Rough figures, taken from calculations and perturbed at random

monoclinic Ga₂O₃, Ca incorporated on the Ga sublattice paired with Zn incorporated on the Ga sublattice (Ca_Ga–Zn_Ga)
functional: approximate hybrid DFT (HSE06)
binding energy (neutral defects, positive = bound): 0.33 eV